Neural-network predictions for real and hypothetical materials (not simulated directly):

| Formula | Space group | System | Theory | Remark | Result |
|---|---|---|---|---|---|
| melt-quenched amorphous Ge<sub>25</sub>Sb<sub>25</sub>Se<sub>9</sub>S<sub>41</sub> | - | - | ML-r²SCAN | a learned potential made the glass | total dielectric constant (electronic + ionic) 17.8 |
| (010)-oriented Fe<sub>2</sub>Cd<sub>3</sub>GeS<sub>8</sub> surface | Pc | - | ML-r²SCAN | - | E<sub>surf</sub> 0.40 J/m2 |
| hexagonal Pd<sub>2</sub>Si(10-10)/trigonal SrZn<sub>2</sub>As<sub>2</sub>(0001) Schottky contact | - | - | ML-r2SCAN+rVV10 with HSE06 band edges | this method failed a lab check | Schottky barrier height for electrons 0.70 eV |
| Hf<sub>3</sub>SbAs<sub>3</sub> | P2<sub>1</sub>3 | - | ML-r2SCAN+rVV10 | - | estimated bandgap 0.00 eV |
| Cu<sub>2</sub>K<sub>4</sub>P<sub>3</sub>NO<sub>14</sub> | Pnma | - | ML-r²SCAN | - | G 17.4 GPa |
| cubic CaS(100)/HfTiO<sub>4</sub>(110) [I4<sub>1</sub>/amd] stack | - | - | ML-r2SCAN+rVV10 | this method failed a lab check | work of separation per unit area 0.56 J/m2 |
| I4/mmm NbGa3(001) on P-6m2 WC(10-10) | - | - | ML-r2SCAN+rVV10 | this method failed a lab check | work of separation per unit area 3.80 J/m2 |
| VAg<sub>3</sub>SeS<sub>3</sub> | P2/c | - | ML-r2SCAN+rVV10 | - | effective mass (holes) 0.91 m_e |
| melt-quenched amorphous Mg<sub>0.4</sub>Y<sub>0.31</sub>Si<sub>0.29</sub>O<sub>0.963</sub>N<sub>0.321</sub> | - | - | an ML model of a learned potential | - | specific mass 3.77 g cm⁻³ |
| Pt<sub>2</sub>Ti<sub>2</sub>La | I4/mmm | - | ML-r²SCAN | - | estimated bandgap 0.00 eV |
| ordered AlAs<sub>0.5</sub>P<sub>0.5</sub> | I-42d | antisite As on the Al sublattice (As<sub>Al</sub>) | ML-r2SCAN+rVV10 with HSE06 band edges | further charges may be stable | (+/0) defect level above the top of the valence band 1.23 eV |
| Pd<sub>15</sub>Ni<sub>3</sub>Zn<sub>20</sub>Ca<sub>3</sub>Sr | P3m1 | - | ML-r²SCAN | - | estimated bandgap 0.00 eV |
| melt-quenched amorphous Ga<sub>29</sub>Bi<sub>11</sub>Te<sub>23</sub>Se<sub>37</sub> | - | - | ML-r2SCAN+rVV10 | a learned potential made the glass | modulus of elasticity 28.3 GPa |
| bilayer FeSI | - | - | ML-r2SCAN+rVV10 | this method failed a lab check | separation energy per unit area 0.258 J/m2 |
| Lu2W3O12 | C2/c | Lu migration by the vacancy mechanism, charge: 3, path: the easiest | ML-r2SCAN on a learned potential's paths | - | migration energy barrier 2.51 eV |
| CeNpAsO | P21 | - | ML-r2SCAN+rVV10 | - | ħω_p 0.72 eV |
| Sr3B2Se6 | C2/c | - | ML-r2SCAN and r2SCAN+rVV10 | - | ε<sub>s</sub> 9.6 |
| Y4Mn4AlZn6Fe3 | P3m1 | (11-22) surface | ML-r²SCAN | - | E<sub>surf</sub> 1.46 J/m2 |
| melt-quenched amorphous (B<sub>2</sub>O<sub>3</sub>)<sub>0.319</sub>(SiO<sub>2</sub>)<sub>0.519</sub>(Al<sub>2</sub>O<sub>3</sub>)<sub>0.163</sub> | - | - | ML-r2SCAN with HSE06's shift | a learned potential made the glass; this method failed a lab check | estimated optical band gap (Tauc) 7.32 eV |
| CrVO<sub>4</sub>H<sub>2</sub> | P2<sub>1</sub>/c | - | ML-r2SCAN+rVV10 | - | electron effective mass 5.1 m_e |
| Al0.1875Ga0.8125As0.25Sb0.75/In0.875Ga0.125As0.5Sb0.5 on GaSb(001) | - | - | ML-HSE06 + spin-orbit coupling | this method failed a lab check | conduction band offset ΔE<sub>c</sub> (positive if lower in Al<sub>0.1875</sub>Ga<sub>0.8125</sub>As<sub>0.25</sub>Sb<sub>0.75</sub>) -0.50 eV |
| melt-quenched amorphous (SiO<sub>2</sub>)<sub>0.511</sub>(GeO<sub>2</sub>)<sub>0.378</sub>(Al<sub>2</sub>O<sub>3</sub>)<sub>0.111</sub> | - | - | ML-r2SCAN+rVV10 | a learned potential made the glass | ΔE<sub>f</sub> -2.55 eV per atom |
| ZrAu2 | P6/mmm | (10-11) surface | ML-r²SCAN | - | work function φ 4.17 eV |
| WNiN<sub>2</sub> | P6<sub>3</sub>mc | diffusion of interstitial Ni, path: the easiest | ML-r2SCAN on a learned potential's paths | - | migration energy barrier 0.99 eV |